Estimates for ideal, clean interfaces

Compound	Functional	Remark	Work of separation [J m-2]
I4/mmm MoSi2(101) on F-43m InSb(110)	ML-predicted r²SCAN+rVV10	this method failed a lab check: work of separation	1.16
P-62m Pd2Si(10-10) on P21/m Nb2Se3(10-1)	ML-predicted r²SCAN+rVV10	-	1.12
trigonal Sb₂Te(0001) deposited on cubic V₃Ge(111)	ML-predicted r²SCAN+rVV10	-	2.52
Fm-3m Pt(100) on Fm-3m NbC(100)	ML-predicted r²SCAN+rVV10	-	3.52
P63/mmc Nb2AlC(0001) on Pm-3n V3Ge(111)	ML-predicted r²SCAN+rVV10	-	4.26
C49 ZrSi₂(010) deposited on monoclinic Bi₂O₃(010)	ML-predicted r²SCAN+rVV10	this method failed a lab check: work of separation	1.7
Fm-3m Cu(100) on Pm-3m PbTiO3(100)	ML-predicted r²SCAN+rVV10	this method failed a lab check: work of separation	1.38
trigonal Zr₅Te₆(10-10) deposited on orthorhombic Sr₂PdO₃(001)	ML-predicted r²SCAN+rVV10	this method failed a lab check: work of separation	0.39
hexagonal Zn(0001) deposited on triclinic Ca₂V₂O₇(100)	ML-predicted r²SCAN+rVV10	this method failed a lab check: work of separation	0.75
Fm-3m Al(110) on Pmn21 Te2SO7(110)	ML-predicted r²SCAN+rVV10	this method failed a lab check: work of separation	1.78
interface between CuPd(110) and Ta₂C(0001)	ML-predicted r²SCAN+rVV10	this method has passed no lab check, and failed one on pairs that react	4.95
tetragonal HfH₂(101) deposited on tetragonal FeF₂(101)	ML-predicted r²SCAN+rVV10	this method failed a lab check: work of separation	1.74